# Learned estimates of DFT results

Calculations on Pnma Ir3Si4(100) on Fm-3m MgO(100) with ML-r²SCAN+rVV10 with HSE06 band edges (remark: this method failed a lab check) yield an n-type SBH of 2.3 eV.